Estimated by a model fitted to DFT

At the estimated r²SCAN+rVV10 level, C2/m TiO(20-1) on Pm-3m ThRh3(100) shows a separation work of 4.7 J/m^2.

According to estimated r²SCAN+rVV10, face-centered cubic Rh(100) on an antifluorite Na2O(111) substrate (remark: this method failed a lab check: work of separation) has a separation work of 0.71 J/m^2.

At the estimated r²SCAN+rVV10 level, cubic FeNi3(100) on a cubic Ba2MgWO6(100) substrate (remark: this method failed a lab check: work of separation) shows a separation work of 2 J/m^2.

At the estimated r²SCAN+rVV10 level, P4/mmm CoPt(101) on P63/mmc LiO(0001) (remark: this method failed a lab check: work of separation) shows a separation work of 0.96 J/m^2.

According to estimated r²SCAN+rVV10, cubic V3Si(100) on a tetragonal SrHBr(001) substrate (remark: this method failed a lab check: work of separation) has a separation work of 0.51 J/m^2.

According to estimated r²SCAN+rVV10, Fm-3m ScAs(100) on P-3m1 La2O2S(01-11) (remark: this method failed a lab check: work of separation) has a separation work of 1.28 J/m^2.

At the estimated r²SCAN+rVV10 level, body-centered cubic Na(110) on a body-centered cubic Li(110) substrate shows a separation work of 0.66 J/m^2.

According to estimated r²SCAN+rVV10, I4/mmm NbGa3(112) on Pm-3m PrCd(100) has a separation work of 2.47 J/m^2.

According to estimated r²SCAN+rVV10, orthorhombic inverse perovskite Sr3SiO(100) on a cubic perovskite KMgH3(110) substrate has a separation work of 0.58 J/m^2.

At the estimated r²SCAN+rVV10 level, B2 TmTl(100) on an orthorhombic Sr2Ge(001) substrate (remark: this method failed a lab check: work of separation) shows a separation work of 1.51 J/m^2.

At the estimated r²SCAN+rVV10 level, trigonal Ta2C(01-11) on a hexagonal SrCuAs(0001) substrate (remark: this method failed a lab check: work of separation) shows a separation work of 0.95 J/m^2.

According to estimated r²SCAN+rVV10, tetragonal Ta2Ni(110) on a body-centered cubic Nb(110) substrate has a separation work of 4.81 J/m^2.